# Properties predicted by machine learning for materials that may not exist

Calculations on TlCl (I4<sub>1</sub>/amd, No. 141) with ML-r2SCAN+rVV10 shifted to the HSE06 gap yield a refractive index at a wavelength of 589 nm of 2.3. With ML-r2SCAN+rVV10 shifted to the HSE06 gap, we obtain for ScAl<sub>7</sub>H<sub>8</sub>Se<sub>16</sub> (Pc, No. 7) a refractive index at a wavelength of 589 nm of 2.3.